Machine-learning estimates (not simulated directly)

Formula  Symmetry  Theory  Average sound velocity [km s⁻¹]
orthorhombic Ba4PtNb  No. 63  ML-r2SCAN  1.32
trigonal CaHoNi2P2  No. 164  ML-r2SCAN  3.43
monoclinic LiSr6Zn2  No. 12  ML-r2SCAN  1.95
monoclinic Ba2Fe2Si4O13  No. 12  ML-r2SCAN+U  3.54